Properties predicted by machine learning for materials that may not exist (not simulated directly)

formula, symmetry, theory, hole Frohlich coupling
In2AgAsS2, I-4m2, ML-r2SCAN+rVV10 and r2SCAN, 0.51
Na4Ag2Ru3O9, P4/nmm, ML-DFT-r2SCAN, 2.33
PdBiKO3, C2/m, ML-DFT-r2SCAN, 4.2
CdI2, R-3m, ML-r2SCAN+rVV10 and r2SCAN, 3.07
H6TaNbS8, P-4m2, ML-r2SCAN+rVV10 and r2SCAN, 1.57
Ag5Lu5Te2Se3S5, P1, ML-DFT-r2SCAN, 1.16
Li3BP2O8, P-1, ML-DFT-r2SCAN, 8.6
MgLiP, F-43m, ML-DFT-r2SCAN, 0.99